crystal	functional	remark	result
SrWO4 (101) (I4_1/a) on PbTiO3 (210) (P4mm)	ML-r²SCAN+rVV10 with HSE06 band edges	-	valence band offset E_v(SrWO4) − E_v(PbTiO3) -2.26 eV
Mg2Si (111) (Fm-3m) on CuAlTe2 (110) (I-42d)	ML-r²SCAN+rVV10 with HSE06 band edges	-	valence band offset E_v(Mg2Si) − E_v(CuAlTe2) 0.44 eV
ZnWO4 (110) (P2/c) on GaAs (110) (F-43m), lattice match 2	ML-r²SCAN+rVV10 with HSE06 band edges	-	valence band offset E_v(ZnWO4) − E_v(GaAs) -3.43 eV
NaN3 (01-12) (R-3m) on Si (100) (Fd-3m), lattice match 4	ML-r²SCAN+rVV10 with HSE06 band edges	-	valence band offset E_v(NaN3) − E_v(Si) -2.97 eV
P-3m1 HfS2(0001) on P4/nmm LaSF(001), fit 2	ML-r²SCAN+rVV10 with HSE06 band edges	-	valence band offset E_v(HfS2) − E_v(LaSF) 0.11 eV
ScVO4 (100) (I4_1/amd) on HgCdO2 (100) (C2/m)	ML-r²SCAN+rVV10 with HSE06 band edges	-	valence band offset E_v(ScVO4) − E_v(HgCdO2) -1.46 eV
BP (110) (F-43m) on ThO2 (110) (Fm-3m), lattice match 4	ML-r²SCAN+rVV10 with HSE06 band edges	-	valence band offset E_v(BP) − E_v(ThO2) 1.42 eV
Pnma Sr2Si(001) on I4/mmm Rb2HgO2(001)	ML-r²SCAN+rVV10 with HSE06 band edges	-	valence band offset E_v(Sr2Si) − E_v(Rb2HgO2) 3.16 eV
HfO2 (100) (Pca2_1) on CdSe (0001)A (P6_3mc), lattice match 2	ML-r²SCAN+rVV10 with HSE06 band edges	-	valence band offset E_v(HfO2) − E_v(CdSe) -2.84 eV
SrCeN2 (10-14) (R-3m) on LaAlO3 (100) (Pm-3m)	ML-r²SCAN+rVV10 with HSE06 band edges	-	valence band offset E_v(SrCeN2) − E_v(LaAlO3) 1.63 eV
RbYS2 (0001) (R-3m) on Na2Se (111) (Fm-3m)	ML-r²SCAN+rVV10 with HSE06 band edges	-	valence band offset E_v(RbYS2) − E_v(Na2Se) 0.12 eV
NaHF2 (01-12) (R-3m) on CdTe (111)B (F-43m), lattice match 2	ML-r²SCAN+rVV10 with HSE06 band edges	-	valence band offset E_v(NaHF2) − E_v(CdTe) -5.28 eV
CdS (110) (F-43m) on CaB2O4 (001) (Pbcn)	ML-r²SCAN+rVV10 with HSE06 band edges	-	valence band offset E_v(CdS) − E_v(CaB2O4) 1.53 eV
Mg3NF3 (100) (Pm-3m) on CsPbCl3 (100) (Pm-3m)	ML-r²SCAN+rVV10 with HSE06 band edges	-	valence band offset E_v(Mg3NF3) − E_v(CsPbCl3) -1.50 eV
AlF3 (0001) (R-3c) on BaO (100) (Pbcm)	ML-r²SCAN+rVV10 with HSE06 band edges	-	valence band offset E_v(AlF3) − E_v(BaO) -7.09 eV
BaF2 (110) (Fm-3m) on ScN (100) (Fm-3m)	ML-r²SCAN+rVV10 with HSE06 band edges	-	valence band offset E_v(BaF2) − E_v(ScN) -5.73 eV
KMgF3 (100) (Pm-3m) on LaSF (001) (P4/nmm)	ML-r²SCAN+rVV10 with HSE06 band edges	-	valence band offset E_v(KMgF3) − E_v(LaSF) -2.55 eV
SrF2 (110) (Fm-3m) on BaTiO3 (100) (P4mm)	ML-r²SCAN+rVV10 with HSE06 band edges	-	valence band offset E_v(SrF2) − E_v(BaTiO3) -2.74 eV
Gd2Ti2O7 (110) (Fd-3m) on PbI2 (0001) (P6_3mc) [4H polytype]	ML-r²SCAN+rVV10 with HSE06 band edges	4f levels left out	valence band offset E_v(Gd2Ti2O7) − E_v(PbI2) -0.45 eV
Cu2SiSe3 (010) (Cc) on Sr3As4 (110) (Fdd2)	ML-r²SCAN+rVV10 with HSE06 band edges	-	valence band offset E_v(Cu2SiSe3) − E_v(Sr3As4) -0.25 eV
LaCuOS (001) (P4/nmm) on Ca4P2O (001) (I4/mmm), lattice match 2	ML-r²SCAN+rVV10 with HSE06 band edges	-	valence band offset E_v(LaCuOS) − E_v(Ca4P2O) -0.29 eV
SrH2 (100) (Pnma) on BiOF (001) (P4/nmm)	ML-r²SCAN+rVV10 with HSE06 band edges	-	valence band offset E_v(SrH2) − E_v(BiOF) 1.86 eV
Fm-3m Li2O(111) on R-3m BaSiF6(11-20)	ML-r²SCAN+rVV10 with HSE06 band edges	-	valence band offset E_v(Li2O) − E_v(BaSiF6) 4.73 eV
K2HgO2 (001) (I4/mmm) on GaN (11-20) (P6_3mc)	ML-r²SCAN+rVV10 with HSE06 band edges	-	valence band offset E_v(K2HgO2) − E_v(GaN) -1.14 eV